# Values estimated by a neural network for materials that may not exist (not first-principles results)

Within ML-r²SCAN, Ca4C2TeSi (P6_3/mmc) is found to have an imaginary part of the interband dielectric function at 1.5 eV of 5.1.
KCa4Co8AlGe7 (I4mm) was studied in ML-r²SCAN+rVV10, where its highest magnetic moment on any atom equals 0.7 μB.
A neutral vacancy on the P sublattice in Al4HgP2 (Cmcm) was studied in ML-r²SCAN, where its total magnetic moment change ΔM upon vacancy formation equals 0.01 μB.
Within ML-r²SCAN, Y4Ta3NiGe5 (P4/mmm) is found to have a daylight transmittance of a 10 nm film of 26 %.
Within ML-r²SCAN+rVV10, Li3TaS4 (P42_12) (at 300 K) is found to have a thermal diffusivity of the lattice of 0.7 mm²/s.
C12H9In2ClN2Zn (P-1) was studied in ML-r²SCAN+rVV10, where its energy separation between the two lowest conduction bands equals 0.1 eV.
Within ML-r²SCAN+rVV10 shifted to the HSE06 gap, ordered In2Se1.5S1.5 (P3m1) is found to have a refractive index n (λ → ∞) of 2.7.
Within ML-r²SCAN, Sm4Y5Cu4Rh5 (P4/mmm) is found to have an imaginary part of the interband dielectric function at 5 eV of 7.7.
Within ML-r²SCAN shifted to the HSE06 gap, Ag2BiAlS4 (Pmn2_1) is found to have a refractive index at 589 nm for light polarized along c of 2.9.
Within ML-r²SCAN+U, FeScSO6 (P42nm) (at 300 K) is found to have a 100 × τ_4ph⁻¹/τ_total⁻¹ for heat-carrying modes of 7.
Within ML-HSE06 + spin-orbit coupling, In0.375Al0.25Ga0.375P/AlAs on GaAs(001) is found to have an estimated bandgap of AlAs of 2.0 eV.
Nd2CaO4 (C2/m) (at 300 K) was studied in ML-r²SCAN, where its frequency at which the normalised accumulated lattice thermal conductivity reaches 50% equals 56 cm-1.